These calculated values have been blurred a little, so none is exact.

For the junction between Zn0.25Cd0.75S0.875Se0.125 and Hg0.4375Mg0.5625S0.8125Se0.1875 (substrate: Hg0.3125Cd0.6875S(001)), the Ev(first layer) - Ev(second layer) at the approximate HSE06+SOC level of theory is about 0.07 eV.
For vacancy-assisted diffusion of substitutional Zn on W sites in cubic tungsten (Im-3m, bcc), the barrier to long-range migration in three dimensions at the approximate DFT-r2SCAN level of theory is about 1.98 eV.
For a Zr5Te4(110)/AlAs(110) stack (remark: this method failed a lab check: a barrier's change between two metals on one substrate), the hole Schottky barrier at the approximate r2SCAN+rVV10 with HSE06 band edges level of theory is 1.41 eV.
The short answer is that the approximate DFT-HSE06 barrier to long-range migration in three dimensions for vacancy-assisted diffusion of substitutional Cu on Zn sites in cubic zinc telluride (F-43m, zinc-blende, charge state -3) (remark: The guest and the vacancy have formal charges of one sign, so they may repel, and be kept together only by the definition) is about 1.41 eV.
The approximate DFT-HSE06 functional places the barrier to long-range migration in three dimensions for vacancy-assisted diffusion of substitutional C on O sites in cubic YAG (Ia-3d, garnet, charge state 0) at 3.1 eV.
The approximate DFT-HSE06 energy of segregation to the interface from within GaAs for Sn_Al or Sn_Ga at the AlAs/GaAs(001) interface (1.56×10¹⁴/cm²) is about -0.04 eV.
For Si0.5Ge0.5 contacted by amorphous Ti0.50(Si,Ge)0.50 (sample 2) with B in place of Ge at site 3 of plane 4 (neighboring atoms: 1 Ge, 3 Si), we find the approximate r2SCAN (VASP, relaxed) ΔE_seg (bulk reference) to be about -0.37 eV.
We consider Mg_Ge or Mg_Si at the Ge/Si(001) interface (1.69×10¹⁴/cm²), for which the approximate DFT-r2SCAN energy of segregation from the germanium interior to the interface is 0.09 eV.
The table lists the approximate DFT-HSE06 binding energy of the complex (neutral defects, positive means attraction) for the O self-interstitial complexed with a Si-on-Hf substitution (O(i)–Si(Hf)) in monoclinic hafnia as about 1.0 eV.
In the approximate r2SCAN+rVV10 with HSE06 band edges description of 1L-WTeSe/1L-PtSe2 (remark: this method failed a lab check: barrier for holes), the Ev(bottom layer) - Ev(top layer) is about -0.3 eV.
The value we adopt for the approximate r2SCAN+rVV10 with HSE06 band edges Ev(bottom layer) - Ev(top layer) of 1L-BiBrTe/1L-MoSi2N4 (remark: this method failed a lab check: barrier for holes) is about -0.42 eV.
We report the approximate DFT-HSE06 barrier to migration along the (0 0 1) plane for vacancy-assisted diffusion of substitutional Zn on La sites in trigonal lanthana (P-3m1, hexagonal, charge state -4) (remark: The guest and the vacancy have formal charges of one sign, so they may repel, and be kept together only by the definition) as about 2.15 eV.
Applied to a Be-on-Ga substitution complexed with a B-on-Ga substitution (Be(Ga)–B(Ga)) in ZB gallium arsenide, approximate DFT-HSE06 gives the binding energy of the complex (neutral defects, positive means attraction) as -0.2 eV.
Approximate DFT-HSE06 predicts the barrier to long-range migration in three dimensions for Ge interstitial migration in cubic aluminum arsenide (F-43m, zinc-blende, charge state 0) to be 0.9 eV.
